Machine-learning estimates, not calculations

We ran ML-predicted HSE06 on the As–vacancy complex (As_{Hf}–V_{O}) in hafnium(IV) oxide (Pca21) and found that its binding energy (> 0 is attractive) for As_{Hf}[+1] + V_{O}[+2] → (As_{Hf}-V_{O})[+3] is 0.61 eV. We ran estimated HSE06 on the S–Cr complex (S_{Si}–Cr_{i}) in elemental silicon-I and found that its binding energy (> 0 is attractive) for neutral pair from neutral constituents is 1.4 eV.